Compound & Symmetry & System & Theory & Remark & Result \\
\hline
Tl4GeS4 & Cc & - & ML-r2SCAN+rVV10 and r2SCAN & - & largest ω$_{LO}$ among the polar modes 394 cm-1 \\
GaTi$_3$Sb$_2$ & P6$_3$/mmc & - & ML-r²SCAN & - & hyperbolic spectral bandwidth Δ(ħω) 0.00 eV \\
Ni$_3$Se$_2$(11$\bar{2}$0) grown on Po(100) & - & - & ML-r2SCAN+rVV10 & - & Φ(Ni$_3$Se$_2$) − Φ(Po) 0.1 eV \\
Ac$_4$La$_6$Se$_{10}$O$_5$ & P2$_1$/c & - & ML-r²SCAN & - & Pugh's ductility index (B/G) 2.0 \\
BaTl2O4 & I41/a & - & ML-r2SCAN shifted to the HSE06 gap & - & ideal solar cell efficiency for a 0.5 μm thick absorber with direct absorption only 14 % \\
Hf$_2$MnAg & P4/mmm & - & ML-r²SCAN & - & average sound velocity 2.3 km s⁻¹ \\
Sr$_2$La$_6$Cu$_7$CrO$_{20}$ & Pm & - & ML-r2SCAN+U & - & minimum phonon thermal conductivity 1.2 W/(m K) \\
C8H6Cl2K2N4 & P21/c & - & ML-r2SCAN+rVV10 & - & minimum phonon thermal conductivity 0.74 W/(m K) \\
K$_4$GeO$_4$ & P$\bar{1}$ & - & ML-r²SCAN & - & Debye characteristic temperature from the first moment of the phonon spectrum 490 K \\
Li(100) grown on Nb$_2$GaC(0001) & - & - & ML-r2SCAN+rVV10 & - & Φ(Li) − Φ(Nb$_2$GaC) -1.7 eV \\
Fe$_9$Ge$_2$As & P31c & - & ML-r²SCAN & - & maximum ρλ over the transport axes 15 ×10⁻¹⁶ Ω m² \\
ordered HfGa$_{0.5}$In$_{0.5}$ & P4/mmm & - & ML-r²SCAN & - & elastic tensor component C$_{33}$ 176 GPa \\
Al$_3$Sc(111) coating on TaN-terminated ε-TaN-type TaN(11$\bar{2}$1) & - & - & ML-r2SCAN+rVV10 & this method failed a lab check & Young contact angle θ$_Y$ 47 ° \\
Sc$_{15}$Ge$_4$Te$_6$P$_2$ & Cmce & - & ML-r²SCAN & - & ħω_p,min 1.4 eV \\
MnBe$_4$In & F$\bar{4}$3m & - & ML-r²SCAN & - & net magnetization 0.00 μ_B/atom \\
GaCr(YO3)2 & R-3 & (10-14) surface & ML-r2SCAN+U & - & isotropic surface stress f (tensile positive) 2.0 N/m \\
FeV2Te4 & C2/m & - & ML-r2SCAN+rVV10 & - & interband part of Im ε(ω) at a photon energy of 5 eV 9 \\
Li$_2$Mn$_3$InAl$_4$ & P$\bar{4}$m2 & - & ML-r²SCAN & - & cohesive energy E$_c$ 3.1 eV/atom \\
Ca$_3$YIn$_{12}$ & P4/mmm & - & ML-r²SCAN & - & maximum ρλ over the transport axes 13 ×10⁻¹⁶ Ω m² \\
NiPdBi4 & P4/mmm & - & ML-r²SCAN & - & wavelength of the dip in reflectivity 531 nm \\
ScW$_2$Mo$_3$ & P4/mmm & - & ML-r²SCAN & - & luminous transmittance of a 10 nm thick film 16 % \\
Cd$_{12}$Ni$_6$O$_{25}$ & C2 & - & ML-r²SCAN & - & speed of sound (transverse waves) 2.5 km s⁻¹ \\
CuIrPdGa & I$\bar{4}$m2 & - & ML-r²SCAN & - & speed of sound (transverse waves) 2.3 km s⁻¹ \\
La$_5$Rh$_2$In$_4$ & Pbam & - & ML-r²SCAN & - & net magnetization 0.00 μ_B/atom \\
Rb$_2$Sc$_4$O$_7$ & P$\bar{1}$ & - & ML-r2SCAN shifted to the HSE06 gap & - & optical anisotropy Δn in the long-wavelength limit 0.05 \\
MgV$_6$O$_4$ & P6$_3$/mmc & - & ML-r²SCAN & - & energy gain of the FM state over the most stable alternative spin configuration -197 meV per magnetic atom \\
Al$_3$Ge$_2$SbTe$_{12}$ & I4$_1$/amd & at T = 300 K & ML-r2SCAN+rVV10 & - & median relaxation time τ of the heat carriers 20 ps \\
CrGaFeCu2Ni & Imm2 & - & ML-r²SCAN & - & largest spin magnetic moment in an atom-centered sphere 3.0 μ_B \\
Nb$_3$N$_2$P & P6$_3$/mmc & - & ML-r²SCAN & - & lowest principal unscreened plasma frequency 3.5 eV \\
Na$_2$NbF$_7$ & C2/c & - & ML-r²SCAN & - & K 35 GPa \\
Co$_{20}$Ga$_3$B$_6$ & Fm$\bar{3}$m & - & ML-r²SCAN & - & volume 9.7 Å³/atom \\
CoBi7O12 & I212121 & at 300 K & ML-r²SCAN & - & C$_V$ per unit volume 2.2 MJ/(m³ K) \\